# ML estimates for known or invented materials (not first-principles results)

* Ca3Zn3Al8 (Immm): ML-DFT (r2SCAN) imaginary dielectric function ε$_{2}$ (interband only) at 5 eV 3.9
* Mn$_{2}$NiPd$_{3}$ (Cmmm): ML-DFT (r2SCAN) imaginary dielectric function ε$_{2}$ (interband only) at 5 eV 5.7